Machine-learning estimates, not calculations

Formula, Space group, Case, Method, Remark, Result
GeO2, P3121, "interstitial Cu diffusion, α-quartz, charge 0", estimated r2SCAN, -, activation energy for migration 0.25 eV
HfZrO4, Pc, "nearest-neighbour configuration of substitutional Sc on the Hf site and Ta on the Zr sublattice, an ordered alloy", estimated HSE06, -, stabilization energy of the pair in Sc_Hf(-1) + Ta_Zr(0) → Sc_Hf–Ta_Zr(-1) 0.08 eV
AlN, -, "Ba interstitial in the +2 charge state, wurtzite", ML-predicted HSE06, -, migration energy 1.19 eV
bixbyite In2O3, -, Si substituting for O in the first coordination shell of N substituting for O, estimated HSE06, shallow levels aren't counted, transition level above valence band (+3/+1) 2.32 eV